Fe$_{3}$Re$_{2}$Ge$_{3}$Os$_{12}$ (Fm$\bar{3}$m, cubic)
functional: ML-DFT (r2SCAN)
remark: without LO-TO splitting
highest zone-center phonon frequency: 267 cm-1

Mg$_{2}$Rh$_{4}$GaAl (P4/mmm, tetragonal)
functional: ML-DFT (r2SCAN)
formation energy: -0.80 eV/atom

Rb$_{2}$YNbPtCl$_{2}$F$_{10}$ (P1, triclinic)
functional: ML-DFT (r2SCAN)
mean electron effective mass: 25.1 m_e

YbMnIn$_{4}$ (Pmma, orthorhombic)
functional: ML-DFT (r2SCAN)
plasma frequency: 2.96 eV

LaHgSe$_{2}$ (R3m, rhombohedral)
functional: ML-hybrid DFT (HSE06)
estimated band gap: 1.08 eV

Au$_{3}$W on top of a-Al$_{2}$O$_{3}$, with 7 interfacial O atoms per nm²
functional: ML-DFT (r2SCAN)
remark: a learned potential made the glass; this method failed a lab check
effective work function: 6.09 eV

Ac$_{20}$Te$_{6}$As$_{5}$Se$_{9}$ (Pm$\bar{3}$m, cubic)
functional: ML-hybrid DFT (HSE06)
estimated band gap: 0.00 eV

amorphous Zn32Ga28Sn21Al19 oxide
functional: ML-r2SCAN+rVV10
remark: a learned potential made the glass
density: 5.32 g/cm³